Estimates, from a fitted model

Columns: ML-estimated elastic constant C44 [GPa]; ML-estimated thermal conductivity [W/(m K)]; ML-estimated heat of formation [eV/atom]
Al1.7Pt2.3: 73 20.4 -1.0
ErAlPW2: 88 10.1 -0.56
CrCu2As (Fm-3m): 55 9.5 -0.12
SbW: 79 16.5 0.08
zirconium monogermanide: 62 16.2 -0.9
Mg0.8Zn0.2F2 (P42/mnm): 55 8.3 -3.6
Sr3MgTa6O19: 75 2.09 -3.2
TeDyFeO6: 72 4.87 -2.2
LuMo2: 53 27.1 -0.03
In0.68Zn0.32: 16.1 86 -0.05
Be2IrO4: 98 13.4 -2.1
Bi1.95Sc0.05O3 (Ia-3): 25.6 1.22 -1.3
TbTe2Pb2: 18.5 2.76 -0.8
YMo0.08Mn0.92O3: 88 3.11 -3.0
Sn3S4: 24.0 1.13 -0.51
TmCdPd: 39.6 24.1 -0.70